{"compound": "bilayer NbOCl2", "method": "ML-r2SCAN+rVV10", "remark": "this method failed a lab check", "W_sep [J/m2]": 0.22}
{"compound": "bilayer Sr2CoO2Br2", "method": "ML-r2SCAN+rVV10", "remark": "this method failed a lab check", "W_sep [J/m2]": 0.33}
{"compound": "bilayer LiRe2O4F7", "method": "ML-r2SCAN+rVV10", "remark": "this method failed a lab check", "W_sep [J/m2]": 0.29}
{"compound": "bilayer SnBi2Se4", "method": "ML-r2SCAN+rVV10", "remark": "this method failed a lab check", "W_sep [J/m2]": 0.30}
{"compound": "bilayer Mg2Tl2Se5", "method": "ML-r2SCAN+rVV10", "remark": "this method failed a lab check", "W_sep [J/m2]": 0.28}
{"compound": "bilayer ZnIn2Se4", "method": "ML-r2SCAN+rVV10", "remark": "this method failed a lab check", "W_sep [J/m2]": 0.34}
{"compound": "bilayer LiInAs4S12", "method": "ML-r2SCAN+rVV10", "remark": "this method failed a lab check", "W_sep [J/m2]": 0.26}
{"compound": "bilayer TaNi2Se2", "method": "ML-r2SCAN+rVV10", "remark": "this method failed a lab check", "W_sep [J/m2]": 0.37}
{"compound": "bilayer FeCl2", "method": "ML-r2SCAN+rVV10", "remark": "this method failed a lab check", "W_sep [J/m2]": 0.21}
{"compound": "bilayer As2O3", "method": "ML-r2SCAN+rVV10", "remark": "this method failed a lab check", "W_sep [J/m2]": 0.28}
{"compound": "bilayer Pt2Se", "method": "ML-r2SCAN+rVV10", "remark": "this method failed a lab check", "W_sep [J/m2]": 0.55}
{"compound": "bilayer CrC2N2S2", "method": "ML-r2SCAN+rVV10", "remark": "this method failed a lab check", "W_sep [J/m2]": 0.22}
{"compound": "bilayer TaTe4Cl", "method": "ML-r2SCAN+rVV10", "remark": "this method failed a lab check", "W_sep [J/m2]": 0.31}
{"compound": "bilayer GeCl2Te3", "method": "ML-r2SCAN+rVV10", "remark": "this method failed a lab check", "W_sep [J/m2]": 0.27}
{"compound": "bilayer ZrNbS4", "method": "ML-r2SCAN+rVV10", "remark": "this method failed a lab check", "W_sep [J/m2]": 0.33}
{"compound": "bilayer FeS", "method": "ML-r2SCAN+rVV10", "remark": "this method failed a lab check", "W_sep [J/m2]": 0.33}
{"compound": "bilayer HfCl2Se", "method": "ML-r2SCAN+rVV10", "remark": "this method failed a lab check", "W_sep [J/m2]": 0.21}
{"compound": "bilayer Li2WS4", "method": "ML-r2SCAN+rVV10", "remark": "this method failed a lab check", "W_sep [J/m2]": 0.18}
{"compound": "bilayer VPS4", "method": "ML-r2SCAN+rVV10", "remark": "this method failed a lab check", "W_sep [J/m2]": 0.25}
{"compound": "bilayer CrOCl", "method": "ML-r2SCAN+rVV10", "remark": "this method failed a lab check", "W_sep [J/m2]": 0.24}
{"compound": "bilayer TaNi2Te3", "method": "ML-r2SCAN+rVV10", "remark": "this method failed a lab check", "W_sep [J/m2]": 0.35}
{"compound": "bilayer Ta2AgF12", "method": "ML-r2SCAN+rVV10", "remark": "this method failed a lab check", "W_sep [J/m2]": 0.26}
{"compound": "bilayer Pd3Pb2Te2", "method": "ML-r2SCAN+rVV10", "remark": "this method failed a lab check", "W_sep [J/m2]": 0.57}
{"compound": "bilayer MnGa2S4", "method": "ML-r2SCAN+rVV10", "remark": "this method failed a lab check", "W_sep [J/m2]": 0.30}
{"compound": "bilayer HfNI", "method": "ML-r2SCAN+rVV10", "remark": "this method failed a lab check", "W_sep [J/m2]": 0.28}
{"compound": "bilayer Ta4Co2PdSe12", "method": "ML-r2SCAN+rVV10", "remark": "this method failed a lab check", "W_sep [J/m2]": 0.34}
{"compound": "bilayer HfTiSe4", "method": "ML-r2SCAN+rVV10", "remark": "this method failed a lab check", "W_sep [J/m2]": 0.31}
{"compound": "bilayer Bi2SeTe2", "method": "ML-r2SCAN+rVV10", "remark": "this method failed a lab check", "W_sep [J/m2]": 0.30}
{"compound": "bilayer InSeI", "method": "ML-r2SCAN+rVV10", "remark": "this method failed a lab check", "W_sep [J/m2]": 0.20}
{"compound": "bilayer CaTaAs3", "method": "ML-r2SCAN+rVV10", "remark": "this method failed a lab check", "W_sep [J/m2]": 0.38}
{"compound": "bilayer VPtBr2", "method": "ML-r2SCAN+rVV10", "remark": "this method failed a lab check", "W_sep [J/m2]": 0.27}
{"compound": "bilayer CoO2", "method": "ML-r2SCAN+rVV10", "remark": "this method failed a lab check", "W_sep [J/m2]": 0.38}